A machine-learned model estimated all of the following values to approximate the stated functional; they are not calculations or measurements. Some random noise has been added.

For Ti(0001) on rock salt-type HfC(001) with P at an areal density of 6.5 nm^-2 where the two meet (remark: this method has passed no lab check, and failed one on pairs that react), the relaxed work of adhesion at the estimated r2SCAN+rVV10 level of theory is 2.33 J/m2.
Estimated r2SCAN | a film of Al3Sc(111) on rock salt-type HfC(001) with 2/3 ML of Cl at the interface (remark: not checked against measurements) | relaxed separation energy per unit area | about 0.5 J/m²
The predicted work of separation (relaxed, with the impurity staying on whichever surface gives the lower energy) for Au(111) bonded to Ti-ended TiB2(0001) (aluminium diboride structure) with 1.1e15 atoms/cm² of Mn in between (remark: not checked against measurements), using estimated r2SCAN, is about 3.3 J/m².
What does estimated r2SCAN give for the separation energy per unit area (after relaxation, impurity kept on the side that minimizes the energy) of NbB(111) (CrB structure) coated with Tl(0001), with 6.1 H atoms per square nanometre at the boundary (remark: not checked against measurements)? 1.1 J/m².
Modelling the Mg(0001)/CrB-type YSi(010) junction incorporating O at 12.2 atoms per nm² (remark: this method has passed no lab check, and failed one on pairs that react) with estimated r2SCAN+rVV10, one finds that the relaxed work of separation (impurity left on the energetically preferred surface) is 1.4 J/m².
Within the estimated r2SCAN approximation, the work of adhesion (energy per area to part the interface into relaxed surfaces, leaving the impurity where the energy is lower) for an overlayer of Rh(001) on La2O3(0001) (A-type sesquioxide structure) with C at 8.4 atoms per nm² at the buried interface (remark: not checked against measurements) takes the value about 1.16 J/m².
For reference, the estimated r2SCAN+rVV10 work of separation after relaxation for the TiAl(101)/Ti-ended Mn5Si3-type Ti5Si3(10-11) interface with 1.2e15 atoms/cm² of Cr (remark: this method has passed no lab check, and failed one on pairs that react) is 4.4 J/m².
The estimated r2SCAN+rVV10 number for the separation energy per unit area (after relaxation, impurity kept on the side that minimizes the energy) of the Rh(111)/Pt-ended PtCoO2(0001) (delafossite structure) interface after the addition of N impurities at 6.3e14 cm⁻² (remark: this method has passed no lab check, and failed one on pairs that react) is 4.3 J/m².
The work of adhesion (energy per area to part the interface into relaxed surfaces, leaving the impurity where the energy is lower) obtained with estimated r2SCAN for the Al(111)-on-C49-type HfSi2(101) interface carrying F at an areal density of 10.0 nm^-2 (remark: not checked against measurements) is 0.9 J/m2.
For reference, the estimated r2SCAN+rVV10 impurity-modified work of separation for the TiN(001)-on-Ti-ended Ti3AlC2(0001) (312 MAX structure) interface carrying Al at a coverage of 1/2 ML (remark: this method has passed no lab check, and failed one on pairs that react) is about 1.76 J/m².
For reference, the estimated r2SCAN+rVV10 interfacial work of separation (both surfaces relaxed, impurity retained by the one that binds it more strongly) for Ag(111) on ζ-Fe2N-type W2C(111) with 7.1e14 O atoms per square centimetre where the two meet (remark: this method has passed no lab check, and failed one on pairs that react) is 0.92 J/m².
Estimated r2SCAN+rVV10 predicts the impurity-modified work of separation for Sb(0001) on monazite-type LaPO4(010) with S at an areal density of 5.4 nm^-2 between them (remark: this method failed a lab check: a work of adhesion's change between two substrates) to be 0.28 J/m2.
As for the Ag(111)/rock salt-type ZrN(001) junction incorporating a sheet density of 9.5e14 Mn atoms per cm² (remark: this method has passed no lab check, and failed one on pairs that react), the film-substrate work of separation (including relaxation, with the impurity remaining on the surface where it is more stable) with estimated r2SCAN+rVV10 comes out at 3.11 J/m².
In the case of the Ca(001)/aluminium diboride-type ScB2(10-11) interface with O at 1.88 monolayer coverage (remark: this method has passed no lab check, and failed one on pairs that react), the relaxed adhesion energy (work per area to split the interface, minimized over which surface keeps the impurity) from estimated r2SCAN+rVV10 is about 0.7 J/m².
Result for the NiAl(110)/TiO2-ended SrTiO3(001) (cubic perovskite structure) stack with B at a coverage of 0.12 ML between the layers (remark: not checked against measurements), estimated r2SCAN level, interfacial work of separation: 1.30 J/m².
Question: For Pt(111) bonded to GeO2(110) (rutile structure) with B at a coverage of 0.75 ML in between (remark: not checked against measurements), what is the relaxed film-substrate work of separation in estimated r2SCAN? Answer: 1.25 J/m².
